Machine-learning estimates, not calculations

[estimated r2SCAN+rVV10] LiPd(10-11) (P-6m2)/Pb(111) (Fm-3m): ideal work of separation (W_sep) = 1.6 J/m2
[estimated r2SCAN+rVV10] Pa-3 PdSb2(100) on Pm-3m ThTe(111): ideal work of separation (W_sep) = 2.4 J/m2